These calculated values have been blurred a little, so none is exact.

System: a C-for-O substitution adjacent to a La-for-Zr substitution in monoclinic zirconium(IV) oxide; functional: approximate r²SCAN; binding energy (positive if they attract) (C_O(+1) + La_Zr(-1) → C_O–La_Zr(0)): 0.7 eV.
Note that the approximate PBE0 binding energy (positive if they attract) (La_Hf(-1) + Lu_Hf(-1) → La_Hf–Lu_Hf(-2)) for a La-for-Hf substitution adjacent to a Lu-for-Hf substitution in monoclinic hafnium(IV) oxide is about -0.43 eV.
We report the approximate HSE binding energy (positive if they attract) (P_C(+1) + S_C(+1) → P_C–S_C(+2)) for a substitutional P dopant adjacent to a substitutional S dopant in C (carbon) (Fd-3m) as -2.12 eV.
The approximate HSE prediction for the binding energy (positive if they attract) (Fermi level at the conduction band's bottom) of a Ga-for-Zn substitution adjacent to a Na-for-Zn substitution in ZnO (zinc monoxide) (remark: a level of Na_Zn may be missing) is 0.7 eV.
[approximate PBE0] The binding energy (positive if they attract) (In_Hf(0) + Sn_Hf(0) → In_Hf–Sn_Hf(0)) for an In-for-Hf substitution adjacent to a Sn-for-Hf substitution in monoclinic hafnium(IV) oxide (P2_1/c) is about 0.4 eV.
System: a vacancy of O next to a vacancy of Zn in InGaZnO4 (P2/m, an ordered alloy); functional: approximate HSE; binding energy (positive if they attract) (v_O(+2) + v_Zn(-1) → v_O–v_Zn(+1)): 1.4 eV.
According to approximate HSE, the binding energy (positive if they attract) (Ga_Hf(+1) + Ti_Hf(0) → Ga_Hf–Ti_Hf(+1)) for a Ga-for-Hf substitution adjacent to a Ti-for-Hf substitution in HfZrO4 (hafnium zirconate) (Pc, an ordered alloy) (remark: the host may rearrange around Ga_Hf–Ti_Hf(+1); the host may rearrange around Ga_Hf(+1)) equals about -0.03 eV.
This section concerns a Si-for-Y substitution adjacent to a Si-for-Y substitution in C-type yttrium sesquioxide (remark: the host may rearrange around Si_Y–Si_Y(+4)), whose binding energy (positive if they attract) (Fermi level at the host's own trapped hole's level) in approximate HSE is -0.02 eV.
